Estimates for ideal, clean interfaces

formula & method & remark & work of separation [J/m^2] \\
\hline
orthorhombic BaPd (010)/cubic BP (100) junction & estimated r²SCAN+rVV10 & this method failed a lab check: work of separation & 2.65 \\
Cmcm CrB(111) on Ibam Ti6Ge5(110) & estimated r²SCAN+rVV10 & - & 3.89 \\